These calculated values have been blurred a little, so none is exact

## aluminum, vacancy-assisted diffusion of substitutional Mg on Al sites
approximate DFT (r2SCAN) results
migration barrier (in all three dimensions): 0.42 eV

## HfZrO4 in Pc, vacancy of Hf next to interstitial H, an ordered alloy
approximate hybrid DFT (HSE06) results
transition level above valence band (-1/-3): 2.11 eV

## IGZO in No. 10, O self-interstitial paired with Zn-site Al, atomically ordered alloy
approximate hybrid DFT (HSE06) results
binding energy (positive if they attract) (Al_Zn(+1) + O_i(0) → Al_Zn–O_i(+1)): 0.03 eV

## BN in F-43m, C on B's site next to a vacancy of N
approximate hybrid DFT (HSE06) results
remark: C_B–v_N can rearrange into a lower defect; v_N can rearrange into a lower defect
binding energy (positive if they attract) (Fermi level at mid-gap): 0.27 eV

## monoclinic HfO2 in P21/c, S on O's site next to interstitial Li
approximate hybrid DFT (HSE06) results
remark: S_O–Li_i(+5) may not be converged; a level of S_O–Li_i may be missing
transition level above valence band (+5/+3): 1.33 eV

## gold, diffusion of interstitial H
approximate DFT (r2SCAN) results
migration barrier (in all three dimensions): 0.36 eV

## wurtzite AlN in P63mc, O on N's site next to Ti on Al's site
approximate hybrid DFT (HSE06) results
binding energy (positive if they attract) (O_N(+1) + Ti_Al(+1) → O_N–Ti_Al(+2)): -0.64 eV

## zinc telluride, zinc–tellurium divacancy
approximate hybrid DFT (HSE06) results
remark: v_Te can rearrange into a lower defect
binding energy (positive if they attract) (between neutral defects): 3.47 eV

## theta-alumina in No. 12, O-site F paired with O-site F
approximate hybrid DFT (HSE06) results
binding energy (positive if they attract) (F_O(-1) + F_O(+1) → F_O–F_O(0)): 1.46 eV

## indium phosphide, P-site C paired with In-site Be
approximate hybrid DFT (HSE06) results
binding energy (positive if they attract) (Fermi level at mid-gap): -0.76 eV

## zinc blende silicon carbide, C vacancy defect paired with Si-site P
approximate hybrid DFT (HSE06) results
binding energy (positive if they attract) (between neutral defects): 0.77 eV

## β-silicon nitride, Si-site P paired with N-site O
approximate hybrid DFT (HSE06) results
transition level above valence band (0/-2): 4.44 eV

## diamond cubic Si in Fd-3m, Al on Si's site next to interstitial C
approximate hybrid DFT (HSE06) results
remark: Al_Si–C_i can rearrange into a lower defect
binding energy (positive if they attract) (Al_Si(-1) + C_i(0) → Al_Si–C_i(-1)): 0.53 eV

## α-quartz silica, O-site N paired with Si-site As
approximate hybrid DFT (HSE06) results
binding energy (positive if they attract) (As_Si(+1) + N_O(0) → As_Si–N_O(+1)): 0.49 eV

## bulk 2H-tungsten diselenide in No. 194, diffusion of interstitial Hf, q = +2, unpaired electrons: 2
approximate DFT (r2SCAN) results
remark: r2SCAN's barrier changed by -0.15 eV from the smaller supercell to the larger, so it may not be converged in the cell's size
migration barrier (within the (0 0 1) plane): 1.36 eV

## zinc blende ZnS in No. 216, diffusion of interstitial B, q = -1
approximate hybrid DFT (HSE06) results
migration barrier (in all three dimensions): 0.61 eV